Cu3Au(111) on LiCl(001) (rock salt structure) was studied in ML-r2SCAN+rVV10 with HSE06 band edges, where its electron barrier equals 4.24 eV.
Within ML-r2SCAN meta-GGA, amorphous SiO₂/HfO₂ with a mixed-oxide dipole layer (75% Sc, 25% W) (remark: a learned potential made the glass; this method failed a lab check; the HfO2 is largely crystalline) is found to have a threshold shift of -0.123 V.
Within ML-r2SCAN meta-GGA, tetragonal InMoPd₃Rh₃ (space group I4/mmm) is found to have a shear modulus of 85 GPa.
the Hg₀.₁₂₅Zn₀.₄₃₇₅Cd₀.₄₃₇₅S₀.₄₃₇₅Te₀.₅₆₂₅–Zn₀.₆₂₅Cd₀.₃₇₅Se₀.₃₇₅Te₀.₆₂₅ heterointerface on InAs(110) was studied in ML-HSE06+SOC (remark: this method failed a lab check), where its hole barrier from the first layer into the second equals -0.08 eV.
tetragonal AlPt₇ (space group I4₁/amd) was studied in ML-r2SCAN, quasi-harmonic to first order, where its mean linear thermal expansion at 300 K by r2SCAN equals 9.2 10⁻⁶/K.
Within ML-r2SCAN meta-GGA, hexagonal Sr₃Co₂Si₃Pd₃O₁₈ (space group P6₃/mmc) is found to have a mean electron effective mass of 5.5 electron masses.
Within ML-r2SCAN meta-GGA, a crystalline Sr₃NbN₄/a-HfSiO₄ gate stack, interfacial oxygen 7 nm⁻² (remark: a learned potential made the glass) is found to have a unrelaxed work of separation of 2.18 J/m².
Within ML-r2SCAN meta-GGA, tetragonal Cu₆NbVSe₈ (space group P4̄2m) is found to have a hole mass of 0.78 m_e.
Within ML-r2SCAN meta-GGA, tetragonal V₂GaCu₇Au₁₉ (space group I4/mmm) is found to have a plasma frequency of 4.09 eV.
Within an ML model of the study of adsorption in HSE06 (starting from r2SCAN's structures), the (20-1) surface of AgTaRh (space group C2/m) is found to have an adsorption energy of O by HSE06 of -1.24 eV.
TaPd₂ in contact with SiGe(001) was studied in ML-r2SCAN meta-GGA, where its interface energy equals 0.13 J/m².
NbIr in contact with AlGaAs₂(110) was studied in ML-r2SCAN meta-GGA, where its interface energy equals 0.95 J/m².
Within ML-r2SCAN+rVV10, a-Ge₃₄Si₁₁Te₃₈Zn₁₇ (remark: a learned potential made the glass) is found to have a formation energy of -0.03 eV/atom.
tetragonal Hf₂NiIr (space group P4/mmm) was studied in ML-r2SCAN meta-GGA, where its formation energy equals -0.69 eV per atom.
Within ML-r2SCAN+rVV10 with HSE06 band edges, 1L-ZrSe₂/In(101) (remark: this method failed a lab check) is found to have an electron barrier of 0.21 eV.
Within ML-r2SCAN+rVV10, a NaCl(110) [Fm3̄m]/BeF₂(011̄1) [P3₁21] stack, coincidence cell 2 (remark: this method failed a lab check) is found to have a work of separation of 0.50 J/m².